# Neural-network predictions (not calculations)

Formula & Space group & Functional & Result \\
\hline
Fr$_3$Sb$_2$Br$_6$Cl$_3$ & P$\bar{1}$ & ML-r2SCAN+rVV10 shifted to the HSE06 gap & optical absorption coefficient for vertical transitions at a wavelength of 589 nm 0.0 per μm \\
Zr$_3$Fe$_2$V$_3$ & P$\bar{6}$2m & ML-r2SCAN & atomic volume 16.8 A^3/atom \\